* InSc2Se in R-3m, #166: ML-r2SCAN+rVV10 (remark: without LO-TO splitting) ω_max(Γ) 275 1/cm
* Fe4Pd3 in Pnma, #62: ML-r2SCAN meta-GGA (remark: without LO-TO splitting) ω_max(Γ) 263 1/cm